Q: What does ML-r2SCAN with HSE06 band edges give for a PdSb contact on ZnS(001) (remark: this method failed a lab check)?
A: The φ_Bn is 1.78 eV.

Task: estimate the ML-DFT-r2SCAN result for crystalline V3YN4/a-HfSiO4 (remark: a learned potential made the glass; this method failed a lab check).
Answer: EWF 3.99 eV